ML estimates for known or invented materials:

P-3m1 Sb2Te(0001) on Fm-3m CoSi2(111), fit 2 by ML-r2SCAN+rVV10 (remark: this method failed a lab check) -> work of separation per unit area 0.91 J/m2
P63/mmc MoSe2(0001) on P-3m1 Sb2Te(0001) by ML-r2SCAN+rVV10 (remark: this method failed a lab check) -> work of separation per unit area 0.32 J/m2
Fm-3m K2SiF6(111) on P42/n Zr3Ge(110), fit 4 by ML-r2SCAN+rVV10 (remark: this method failed a lab check) -> work of separation per unit area 0.63 J/m2
hexagonal magnesium(0001) grown on fcc copper(111), fit 3 by ML-r2SCAN+rVV10 (remark: this method failed a lab check) -> work of separation per unit area 2.35 J/m2
Pmmn CuTe(001) on Fm-3m K2O(110) by ML-r2SCAN+rVV10 (remark: this method failed a lab check) -> work of separation per unit area 0.46 J/m2
C-type lutetium oxide (110) grown on cubic lead sulfide (100) by ML-r2SCAN+rVV10 (remark: this method failed a lab check) -> work of separation per unit area 0.84 J/m2
tetragonal TiGa3(001) grown on cubic iron rhodium (110) by ML-r2SCAN+rVV10 (remark: this method failed a lab check) -> work of separation per unit area 3.90 J/m2
P-3m1 MgCl2(0001) on F-43m AgCl(110) by ML-r2SCAN+rVV10 (remark: this method failed a lab check) -> work of separation per unit area 0.17 J/m2
tetragonal barium triselenide (001) grown on trigonal BaMg2Sb2(0001), fit 2 by ML-r2SCAN+rVV10 (remark: this method failed a lab check) -> work of separation per unit area 0.60 J/m2
rhombohedral LaCuO3(10-14) grown on monoclinic tantalum ditelluride (20-1) by ML-r2SCAN+rVV10 (remark: this method failed a lab check) -> work of separation per unit area 0.73 J/m2
hexagonal indium nitride (11-20) grown on cuprite cuprous oxide (111) by ML-r2SCAN+rVV10 (remark: this method failed a lab check) -> work of separation per unit area 1.79 J/m2
Pnma Fe3C(010) on I4/mcm KN3(001) by ML-r2SCAN+rVV10 (remark: this method failed a lab check) -> work of separation per unit area 1.49 J/m2
P4/nmm LaOCl(001) on Pmc21 InGaN2(100) [wurtzite (11-20)] by ML-r2SCAN+rVV10 (remark: this method failed a lab check) -> work of separation per unit area 0.76 J/m2
orthorhombic nickel ferrite (100) [spinel (110)] grown on cubic silver chloride (110) by ML-r2SCAN+rVV10 (remark: this method failed a lab check) -> work of separation per unit area 1.17 J/m2
I4/mcm Hf2Si(101) on P3121 Se(10-10) by ML-r2SCAN+rVV10 (remark: this method failed a lab check) -> work of separation per unit area 3.53 J/m2
orthorhombic platinum dioxide (100) grown on tetragonal Rb2HgO2(001) by ML-r2SCAN+rVV10 (remark: this method failed a lab check) -> work of separation per unit area 0.55 J/m2
P6/mmm AlB2(10-12) on I4/mmm Ba2ZrO4(001) by ML-r2SCAN+rVV10 (remark: this method failed a lab check) -> work of separation per unit area 1.37 J/m2
marcasite-type nickel diantimonide (010) grown on hexagonal beryllium oxide (11-20) by ML-r2SCAN+rVV10 (remark: this method failed a lab check) -> work of separation per unit area 0.31 J/m2
P63/mmc Ti3Al(10-10) on F-43m GaP(110) by ML-r2SCAN+rVV10 (remark: this method failed a lab check) -> work of separation per unit area 2.73 J/m2
Fm-3m HfN(100) on Fd-3m Si(100), fit 2 by ML-r2SCAN+rVV10 (remark: this method failed a lab check) -> work of separation per unit area 2.12 J/m2
tetragonal bismuth oxytelluride (103) grown on trigonal CaMg2As2(0001) by ML-r2SCAN+rVV10 (remark: this method failed a lab check) -> work of separation per unit area 0.96 J/m2
hexagonal Hf5Si3(10-10) grown on rhombohedral molybdenum disulfide (0001) by ML-r2SCAN+rVV10 (remark: this method failed a lab check) -> work of separation per unit area 2.05 J/m2
P63/mmc Hf(10-11) on Pmc21 AlGaN2(010) [wurtzite (10-10)] by ML-r2SCAN+rVV10 (remark: this method failed a lab check) -> work of separation per unit area 3.71 J/m2
cubic magnesium stannide (110) grown on hexagonal molybdenum diselenide (0001) by ML-r2SCAN+rVV10 (remark: this method failed a lab check) -> work of separation per unit area 0.35 J/m2